Q: What does ML-DFT (r2SCAN) give for SrCaBiTaO6 (#4)?
A: The ΔE_f is -2.81 eV/atom.

Task: estimate the ML-DFT (r2SCAN) result for La2AgSn (#225).
Answer: ΔE_f -0.58 eV/atom

Task: estimate the ML-DFT (r2SCAN) result for Ca2CuTeO6 (#2).
Answer: ΔE_f -2.02 eV/atom

Q: What does ML-DFT-PBEsol give for ScMgCu2Ga2 (#15)?
A: The ΔE_f is -0.36 eV/atom.

Q: What does ML-DFT (r2SCAN) give for Cs2NaCoH6 (P-3m1)?
A: The ΔE_f is -0.31 eV/atom.

Task: estimate the ML-DFT (r2SCAN) result for Na3Rh5Sn2 (#156).
Answer: ΔE_f -0.12 eV/atom

Task: estimate the ML-hybrid DFT (HSE06) result for Ag2ZnSiS4 (#9).
Answer: ΔE_f -0.61 eV/atom

Task: estimate the ML-r2SCAN+rVV10 result for SnGe2Sb12S21 (#11).
Answer: ΔE_f -0.31 eV/atom

Task: estimate the ML-r2SCAN+D4 result for Rh2CrTe7 (#59).
Answer: ΔE_f -0.34 eV/atom

Q: What does ML-DFT (r2SCAN) give for Al2Zr4O11 (#14)?
A: The ΔE_f is -3.56 eV/atom.

Q: What does ML-DFT (r2SCAN) give for TaAlIr2 (#225)?
A: The ΔE_f is -0.64 eV/atom.

Q: What does ML-DFT (r2SCAN) give for La11MnSn9Pd2Pt4 (#189)?
A: The ΔE_f is -1.02 eV/atom.

Q: What does ML-rev-vdW-DF2 give for SiCl2F2 (Fdd2)?
A: The ΔE_f is -2.26 eV/atom.

Task: estimate the ML-DFT (r2SCAN) result for Y3Ga4Ge2 (#189).
Answer: ΔE_f -0.70 eV/atom

Q: What does ML-DFT-PBEsol give for LiMn2Si (#216)?
A: The ΔE_f is -0.11 eV/atom.

Task: estimate the ML-DFT (r2SCAN) result for HfAl3In6Ga5Au6 (#123).
Answer: ΔE_f -0.23 eV/atom